Surrogate-model predictions

Task: estimate the ML-HSE06 result for a pair made of oxygen on the hafnium site and the vanadium interstitial in monoclinic HfO2 (remark: shallow levels aren't counted).
Answer: donor ionization energy (+/0) 2.61 eV

Task: estimate the ML-estimated HSE06 result for the S_O–Cu_i complex in anatase TiO2 [I4_1/amd, tetragonal] (remark: shallow levels aren't counted).
Answer: transition level (7+/5+) below Ec 1.99 eV

Task: estimate the ML-predicted HSE06 result for the I_N–Li_Ga complex in wurtzite GaN [P6_3mc, hexagonal] (remark: shallow levels aren't counted).
Answer: donor ionization energy (+/0) 2.56 eV

Task: estimate the ML-HSE06 result for the Se_P–W_Ga complex in 3C-GaP (remark: shallow levels aren't counted).
Answer: donor ionization energy (+/0) 0.86 eV

Q: What does surrogate HSE06 give for the Co_i–Si_i complex in diamond cubic Si [Fd-3m, cubic] (remark: shallow levels aren't counted)?
A: The acceptor level (0/−) below Ec is 0.19 eV.

Task: estimate the ML-HSE06 result for the Sn_Si–Va_Si complex in sinoite (Si2N2O) (remark: shallow levels aren't counted).
Answer: triple acceptor level (2−/3−) below Ec 2.61 eV

Task: estimate the estimated HSE06 result for the Ca_Al–Li_i complex in wurtzite AlN (remark: shallow levels aren't counted).
Answer: double donor level (2+/+) below Ec 5.56 eV

Q: What does ML-HSE06 give for the C_As–P_Ga complex in ZB GaAs (remark: shallow levels aren't counted)?
A: The donor ionization energy (+/0) is 0.25 eV.

Q: What does ML-estimated HSE06 give for K on In's site next to Nb on In's site in bixbyite In2O3 [Ia-3] (remark: shallow levels aren't counted)?
A: The donor ionization energy (+/0) is 2.13 eV.